Machine-learning estimates for materials that may not exist.

When Sr-site La in Sr4Ta3VO12 (strontium tantalum vanadium oxide) in I41/a, no. 88 (in the growth that favours it most) is calculated with ML-r²SCAN with HSE06 band edges (remark: further charges may be stable), the formation energy for EF in the middle of the band gap is 0.07 eV. When C4H3ClN2 in P21/c, no. 14 is calculated with ML-r²SCAN+rVV10, the mh is 4.8 m0. When BiMoO4I in R-3c, no. 167 is calculated with ML-HSE06, the electronic dielectric constant is 5.08. When amorphous As23Ga17S60 is calculated with an ML model of a learned potential, the density is 3.13 g/cc. When cubic CaS(100) covered by fcc Au(111) is calculated with ML-r²SCAN+rVV10 with HSE06 band edges (remark: this method failed a lab check), the n-SBH is 1.53 eV. We ran ML-r²SCAN+rVV10 on C5H10TmNO8 in P21, no. 4 and found that its elastic shear modulus is 15.7 GPa. We ran ML-r²SCAN with HSE06 band edges on C on O's site in P4ON6 in Pnnm (remark: further charges may be stable) and found that its (-/0) acceptor level above the valence band is 2.92 eV. When CrCoSi2 in Pmn21 is calculated with ML-r²SCAN, the plasma frequency is 2.26 eV. When glassy 94.2BaO–5.8La2O3 (mol%) is calculated with ML-r²SCAN+rVV10 (remark: a learned potential made the glass), the energy of formation is -2.85 eV per atom. When glassy Si0.73Al0.27O1.599N0.178 is calculated with ML-r²SCAN (remark: a learned potential made the glass), the ΔEf is -2.72 eV per atom. When a neutral vacant Te site in Ge5Te4 in I4/m, no. 87 (Te-rich) is calculated with ML-r²SCAN, the E_f is 1.46 eV. We ran ML-r²SCAN on Nb10NiSi5 (niobium nickel silicide) in I422, no. 97 and found that its incompressibility is 203 GPa. We ran ML-HSE06 on Al3CrS6 (aluminum chromium sulfide) in R-3, no. 148 and found that its estimated electronic band gap is 2.35 eV. We ran ML-r²SCAN on Ca15MgMn4Ge12 (calcium magnesium manganese germanide) in Cm, no. 8 and found that its estimated electronic band gap is 0.00 eV. We ran ML-r²SCAN on Ag2SiS3 in Cmc21, no. 36 and found that its estimated electronic band gap is 1.70 eV. We ran ML-r²SCAN+rVV10 on glassy Ba24Sb7Te60Se9 (remark: a learned potential made the glass) and found that its E is 23.4 GPa. When the SiGe (Ge content 25%)/AlGaAs (Al content 37.5%) interface, strained to GaAs (001) is calculated with ML-HSE06 + spin-orbit coupling (remark: this method failed a lab check), the valence band offset (first layer relative to the second layer) is 0.26 eV. When the (01-15) surface of Ba4OS3 in R-3 (from the bulk band edges) is calculated with ML-r²SCAN, the IP is 4.14 eV. We ran ML-r²SCAN+rVV10 with HSE06 band edges on Mg-site Zn in MgIn4As4S in R3m, no. 160 (in the growth that favours it most) (remark: further charges may be stable) and found that its formation energy for EF in the middle of the band gap is 0.24 eV. We ran ML-r²SCAN+rVV10 with HSE06 band edges on an interstitial Cu atom in TeSe2 in R-3m, no. 166 (in the growth that favours it most) (remark: further charges may be stable) and found that its formation energy for EF in the middle of the band gap is 0.11 eV. When Ti5In3O (titanium indium oxide) in P63/mcm, no. 193 is calculated with ML-PBEsol, the estimated electronic band gap is 0.00 eV. When Sr2Ta3ZnBO7 in R3m, no. 160 is calculated with ML-r²SCAN, the estimated electronic band gap is 0.00 eV. We ran ML-r²SCAN+rVV10 with HSE06 band edges on the C(110) (diamond structure)–Mo(110) interface and found that its n-SBH is 4.14 eV. We ran ML-HSE06 on Mo3Fe2 intermetallic in P4/m, no. 83 and found that its estimated electronic band gap is 0.00 eV.